Approximate values from a learned model for possibly hypothetical materials (not calculations)

ML-r²SCAN gives the a-ZrO2–crystalline Pt3Tc interface (remark: a learned potential made the glass; this method failed a lab check) an effective work function (EWF) of 4.91 eV. ML-r2SCAN+U gives SrCrAsO6 (Pca21) (at 300 K) an isotope-pure lattice thermal conductivity (LTC) of 3.00 W/(m·K). ML-r²SCAN gives Zr7In3 (C2/m) a ΔEf of -0.27 eV/atom. ML-r²SCAN predicts that Sr4Ca4Cu (Pma2) has an estimated VBM–CBM gap of 0.00 eV. ML-r²SCAN predicts that RbSc3Si2C2O13 (P1) has a clamped-ion dielectric permittivity ε(∞) of 3.02. ML-r²SCAN gives VMn2B4 (Immm) an intrinsic resistivity at 300 K of 13.8 μΩ cm. ML-HSE06 + spin-orbit coupling gives In0.8125Ga0.1875As/In0.3125Ga0.6875As on Al0.0625Ga0.9375As(001) (remark: this method failed a lab check) a VBO (In0.8125Ga0.1875As relative to In0.3125Ga0.6875As) of 0.16 eV. ML-r2SCAN, quasi-harmonic to first order predicts that VGe (Cmmm) has an αV/3 at 300 K (r2SCAN) of 11.8 10⁻⁶/K. ML-r2SCAN+rVV10 with HSE06 band edges gives monolayer SnSe2 on RhTe2 (remark: this method failed a lab check) an n-SBH of 0.17 eV. ML-r²SCAN predicts that Mg3Mo2O9 (P21/m) (remark: without LO-TO splitting) has a top zone-centre optical mode of 1012 cm-1. ML-r2SCAN+rVV10 with HSE06 band edges predicts that a LaCu2(0001) [P6/mmm] contact to Sb2Se3(100) [Pnma] (remark: this method failed a lab check) has an n-SBH of 0.39 eV. ML-r²SCAN predicts that an amorphous SiO2/HfO2 gate stack with 50% Pr–50% W oxide dipole layer (remark: a learned potential made the glass; this method failed a lab check; the HfO2 is largely crystalline) has a threshold voltage shift of -0.383 V. ML-r²SCAN predicts that the (0001) Rh2HfGa surface (P63/mmc) has an adsorption energy E_ads of H at the r2SCAN level of -0.72 eV. ML-r²SCAN gives the (101) surface of C14H8N2S2 (P21/c) an ionisation energy of 5.60 eV. ML-r²SCAN predicts that non-crystalline Ni81Zr13N6 (at.%) (remark: a learned potential made the glass) has an E_form of -0.15 eV/atom. an ML model of the study of adsorption in HSE06+D4 (starting from r2SCAN's structures) predicts that the (011) surface of CaIrGa (Pnma) has an E_ads(H) from HSE06+D4 of -0.81 eV. ML-r2SCAN with HSE06 band edges gives the YIr2/BeTe(001) contact (remark: this method failed a lab check) an n-SBH of 1.56 eV. ML-r2SCAN with hybrid band edges gives amorphous Mg0.6Y0.4O0.73N0.31 on Ge7Sn (remark: a learned potential made the glass; this method failed a lab check) an electron tunneling barrier of 2.09 eV. ML-r²SCAN gives a-Fe83La5B12 (at.%) (remark: a learned potential made the glass) an E_form of 0.09 eV/atom. ML-r2SCAN+rVV10 predicts that the (210) surface of TiONH (Pnma) has a γ_surf of 0.99 J/m². ML-r²SCAN predicts that DyCoSi (P4/nmm) has a ΔEf of -0.74 eV/atom. ML-r2SCAN+rVV10 gives the (001) USe2Cl2 surface (P-1) an ionisation energy of 5.88 eV. ML-r²SCAN gives a neutral Cu-site vacancy (VCu) in ordered CuInTe0.5S1.5 (C2) (Cu-rich) a defect formation energy of 0.43 eV. ML-r²SCAN gives Mg8NiZn2 (C2/m) a G of 25.1 GPa.